Machine-learning estimates, not calculations

bulk 2H-WS2, nearest-neighbour pair of the Zr-on-W substitution and Ni on the W sublattice
functional: estimated HSE06
association energy for Ni_W(0) + Zr_W(0) → Ni_W–Zr_W(0): 0.26 eV

cubic diamond (C), Al on C's site next to Au on C's site
functional: ML-predicted HSE06
equilibrium binding energy at the conduction band's bottom: -0.55 eV